Properties predicted by machine learning for possibly hypothetical materials (not first-principles results).

When the (10-12) La1 Nb1 O6 Ti1 surface (No. 162) is calculated with ML-r2SCAN, the ionization potential is 7.01 eV.